V3Si on ZnTe(001) by ML-r2SCAN → interface energy 1.27 J/m²